These calculated values have been blurred a little, so none is exact.

Within the approximate r²SCAN approximation, the ΔE relative to the closest pair (lowest found, q = 0, d = 4.98 Å) for F on O's site next to Lu on Hf's site in monoclinic HfO2 (P21/c) takes the value about 0.36 eV.
Our approximate r²SCAN estimate of the ΔE relative to the closest pair (lowest found, q = 0, d = 3.64 Å) for a nearest-neighbor Zr_Al–C_N pair in w-AlN is about 0.27 eV.
Using approximate r²SCAN, we find that the ΔE relative to the closest pair (lowest found, q = +2, d = 4.51 Å) for a nearest-neighbor Sn_Ga–Si_Ga pair in monoclinic InGaZnO₄ (P2/m, no. 10, an ordered alloy) is 0.0 eV.
For the ΔE relative to the closest pair (lowest found, q = 0, d = 3.3 Å) of a nearest-neighbor Zn_Ga–F_O pair in beta-Ga₂O₃, approximate r²SCAN yields 0.75 eV.
Evaluating the ΔE relative to the closest pair (lowest found, q = 0, d = 5.02 Å) for a nearest-neighbor Vac_O–Sr_Zr pair in monoclinic ZrO₂ with approximate r²SCAN gives 1.3 eV.
If approximate r²SCAN is used for a nearest-neighbor Sn_Ga–P_N pair in alpha-GaN, the resulting ΔE relative to the closest pair (lowest found, q = +1, d = 3.23 Å) is -0.3 eV.
For reference, the approximate r²SCAN ΔE relative to the closest pair (lowest found, q = -2, d = 4.81 Å) for Nb on W's site next to P on Se's site in 2H-WSe2 (P63/mmc) is about -0.38 eV.
At the approximate r²SCAN level, the ΔE relative to the closest pair (lowest found, q = +1, d = 3.74 Å) for C on Ga's site next to P on N's site in wurtzite GaN (P63mc) (remark: C_Ga–P_N(+1) can rearrange into a lower defect; C_Ga–P_N can rearrange into a lower defect) is 1.6 eV.
For a nearest-neighbor Vac_O–N_O pair in cubic In₂O₃, the ΔE relative to the closest pair (lowest found, q = +1, d = 4.37 Å) at the approximate r²SCAN level of theory is about 0.42 eV.
Next is a nearest-neighbor S_N–Ca_Al pair in wurtzite AlN (P6₃mc, no. 186), where approximate r²SCAN puts the ΔE relative to the closest pair (lowest found, q = 0, d = 3.08 Å) at about -0.50 eV.
The ΔE relative to the closest pair (lowest found, q = 0, d = 3.85 Å) obtained with approximate r²SCAN for a nearest-neighbor Sb_Si–Ga_Si pair in diamond cubic Si is 0.20 eV.
The approximate r²SCAN functional places the ΔE relative to the closest pair (lowest found, q = -1, d = 3.74 Å) for a nearest-neighbor P_N–Cd_Ga pair in α-GaN (remark: Cd_Ga–P_N can rearrange into a lower defect) at -0.31 eV.
Note on a nearest-neighbor N_O–Li_Mg pair in periclase (MgO): ΔE relative to the closest pair (lowest found, q = -2, d = 4.7 Å) with approximate r²SCAN is about -0.26 eV.
Entry for a nearest-neighbor Vac_Ga–P_N pair in wurtzite GaN (P6₃mc, no. 186) (remark: P_N–v_Ga can rearrange into a lower defect): approximate r²SCAN ΔE relative to the closest pair (lowest found, q = -3, d = 3.23 Å) = about 0.82 eV.
Turning to a nearest-neighbor P_Ge–In_Ge pair in Ge-I, the approximate r²SCAN ΔE relative to the closest pair (lowest found, q = 0, d = 4.71 Å) amounts to about 0.29 eV.
Going by approximate r²SCAN, the ΔE relative to the closest pair (lowest found, q = +2, d = 3.68 Å) for a nearest-neighbor Vac_O–Y_La pair in A-La₂O₃ should be 0.51 eV.
The approximate r²SCAN ΔE relative to the closest pair (lowest found, q = +2, d = 5.02 Å) for a nearest-neighbor Vac_O–Ge_Zr pair in monoclinic ZrO₂ (P2₁/c, no. 14) is 0.4 eV.
The predicted ΔE relative to the closest pair (lowest found, q = +2, d = 4.36 Å) for O on C's site next to a vacancy of C in 3C-SiC (F-43m), using approximate r²SCAN, is about 1.6 eV.
